# Learned estimates of DFT results for possibly hypothetical materials (not simulated directly)

ML-r²SCAN+rVV10 predicts that the CsHgAsSe₃ (001) surface (P2₁/c) has a specific surface energy of 0.25 J m⁻². ML-r²SCAN with HSE06 band edges gives CoGa deposited on GaN(0001) (remark: this method failed a lab check) an n-type Schottky barrier height of 0.97 eV.